Approximate values from a learned model

According to ML-r2SCAN, a-SiO2/a-HfO2 (oxide layer: 75% Ta + 25% Tm) (remark: a learned potential made the glass; this method failed a lab check; the HfO2 is largely crystalline) has a Vth change of -0.092 V.
According to ML-r2SCAN, a-SiO2/a-HfO2 (oxide layer: 50% Pb + 50% Zr) (remark: a learned potential made the glass; this method failed a lab check; the HfO2 is largely crystalline) has a Vth change of -0.528 V.
According to ML-r2SCAN, a-SiO2/a-HfO2 (oxide layer: 75% Ge + 25% Sm) (remark: a learned potential made the glass; this method failed a lab check; the HfO2 is largely crystalline) has a Vth change of -0.169 V.
According to ML-r2SCAN, a-SiO2/a-HfO2 (oxide layer: 75% Sc + 25% Li) (remark: a learned potential made the glass; this method failed a lab check; the HfO2 is largely crystalline) has a Vth change of -0.406 V.
At the ML-r2SCAN level, a-SiO2/a-HfO2 (oxide layer: 75% Al + 25% Sn) (remark: a learned potential made the glass; this method failed a lab check; the HfO2 is largely crystalline) shows a Vth change of 0.088 V.
At the ML-r2SCAN level, a-SiO2/a-HfO2 (oxide layer: 50% Li + 50% Ge) (remark: a learned potential made the glass; this method failed a lab check; the HfO2 is largely crystalline) shows a Vth change of -0.537 V.
At the ML-r2SCAN level, a-SiO2/a-HfO2 (oxide layer: 50% Al + 50% Li) (remark: a learned potential made the glass; this method failed a lab check; the HfO2 is largely crystalline) shows a Vth change of -0.511 V.
According to ML-r2SCAN, a-SiO2/a-HfO2 (oxide layer: 75% Zr + 25% W) (remark: a learned potential made the glass; this method failed a lab check; the HfO2 is largely crystalline) has a Vth change of -0.124 V.
At the ML-r2SCAN level, a-SiO2/a-HfO2 (oxide layer: 50% Ca + 50% Tm) (remark: a learned potential made the glass; this method failed a lab check; the HfO2 is largely crystalline) shows a Vth change of -0.597 V.
At the ML-r2SCAN level, an amorphous SiO2/HfO2 stack with a layer of polonium oxide at a cation areal density of 3.6×10¹⁴ cm⁻² (remark: a learned potential made the glass; this method failed a lab check; the HfO2 is largely crystalline) shows a Vth change of -0.844 V.
According to ML-r2SCAN, a-SiO2/a-HfO2 (oxide layer: 75% Mo + 25% W) (remark: a learned potential made the glass; this method failed a lab check; the HfO2 is largely crystalline) has a Vth change of -0.223 V.
At the ML-r2SCAN level, a-SiO2/a-HfO2 (oxide layer: 75% Po + 25% Lu) (remark: a learned potential made the glass; this method failed a lab check; the HfO2 is largely crystalline) shows a Vth change of -0.772 V.
According to ML-r2SCAN, a-SiO2/a-HfO2 (oxide layer: 50% Ac + 50% Y) (remark: a learned potential made the glass; this method failed a lab check; the HfO2 is largely crystalline) has a Vth change of -0.518 V.
At the ML-r2SCAN level, a-SiO2/a-HfO2 (oxide layer: 50% Nd + 50% W) (remark: a learned potential made the glass; this method failed a lab check; the HfO2 is largely crystalline) shows a Vth change of -0.352 V.
At the ML-r2SCAN level, a-SiO2/a-HfO2 (oxide layer: 75% Zr + 25% Li) (remark: a learned potential made the glass; this method failed a lab check; the HfO2 is largely crystalline) shows a Vth change of -0.362 V.
According to ML-r2SCAN, a-SiO2/a-HfO2 (oxide layer: 75% Dy + 25% Sr) (remark: a learned potential made the glass; this method failed a lab check; the HfO2 is largely crystalline) has a Vth change of -0.622 V.
At the ML-r2SCAN level, a-SiO2/a-HfO2 (oxide layer: 75% La + 25% P) (remark: a learned potential made the glass; this method failed a lab check; the HfO2 is largely crystalline) shows a Vth change of -0.558 V.
At the ML-r2SCAN level, a-SiO2/a-HfO2 (oxide layer: 75% Pm + 25% Lu) (remark: a learned potential made the glass; this method failed a lab check; the HfO2 is largely crystalline) shows a Vth change of -0.476 V.
According to ML-r2SCAN, amorphous SiO2/HfO2 with an oxide layer of 75% V and 25% Ca (remark: a learned potential made the glass; this method failed a lab check; the HfO2 is largely crystalline) has a Vth change of -0.361 V.
According to ML-r2SCAN, amorphous SiO2/HfO2 with an oxide layer of 75% Al and 25% Pr (remark: a learned potential made the glass; this method failed a lab check; the HfO2 is largely crystalline) has a Vth change of -0.139 V.
According to ML-r2SCAN, the amorphous SiO2/HfO2 interface with 3.6×10¹⁴ cations per cm² (50% Al, 50% Y) added as an oxide layer (remark: a learned potential made the glass; this method failed a lab check; the HfO2 is largely crystalline) has a Vth change of -0.171 V.
According to ML-r2SCAN, a-SiO2/a-HfO2 (oxide layer: 75% W + 25% Sc) (remark: a learned potential made the glass; this method failed a lab check; the HfO2 is largely crystalline) has a Vth change of -0.156 V.
According to ML-r2SCAN, amorphous SiO2/HfO2 with an oxide layer of 75% Mo and 25% Y (remark: a learned potential made the glass; this method failed a lab check; the HfO2 is largely crystalline) has a Vth change of -0.256 V.
At the ML-r2SCAN level, a-SiO2/a-HfO2 (oxide layer: 75% Lu + 25% In) (remark: a learned potential made the glass; this method failed a lab check; the HfO2 is largely crystalline) shows a Vth change of -0.193 V.